Formula & Space group & System & Functional & Surface energy σ [J m⁻²] \\
\hline
LiMgAlP$_2$ (lithium magnesium aluminum phosphide) & F-43m & (210) facet & ML-r2SCAN+rVV10 & 1.05 \\
Tl3P11 & Cm & (100) surface & ML-r2SCAN+rVV10 & 0.24 \\
Sr$_3$MoN$_4$ (strontium molybdenum nitride) & C2/c & (001) facet & ML-DFT (r2SCAN) & 0.77 \\
K3BiCl6 & P42/m & (001) surface & ML-r2SCAN+rVV10 & 0.25 \\
Au2Al & I4/mmm & (110) surface & ML-DFT (r2SCAN) & 0.77 \\
Fr2KFeF6 & Fm-3m & (111) surface & ML-r2SCAN+U & 0.37 \\
LiInTe2 & R-3m & (10-14) surface & ML-r2SCAN+rVV10 & 0.35 \\
SrMgPrTaO$_6$(100) slab & P-1 & - & ML-DFT (r2SCAN) & 1.40 \\